Surrogate-model predictions for possibly hypothetical materials (not simulated directly)

ML-r2SCAN run on NaTbP2S6 (P-1) (remark: 4f levels left out) finished: predicted V(dE_g/dV) = 0.35 eV
ML-r²SCAN+rVV10 and r²SCAN run on LiBaBiSe3 (P2_1/m) finished: dimensionless Fröhlich hole–phonon coupling constant = 3.14